Estimates, from a fitted model

# ML-estimated band gap [eV]; ML-estimated volume per atom [Å³]; ML-estimated bulk modulus B [gigapascals]
CsGdSe2, 3.07 32.8 37
Ga3O2Au, 1.29 15.19 100
In5Te8Pd, 0.76 33.3 28
La3WO6Br3, 3.58 17.25 80
RbPbF1.55Cl1.45, 3.93 25.7 27
PbFe0.2Ga0.8BO4, 2.82 12.14 100
Zn2Ta0.3Nb0.7N3, 2.56 12.59 140
MnMg7O8, 5.09 9.68 160